| Crystal | Symmetry | Method | Shear modulus [GPa] |
|---|---|---|---|
| CsNdSnW6Au2Se12 | P-4m2 | ML-r2SCAN+rVV10 | 21.7 |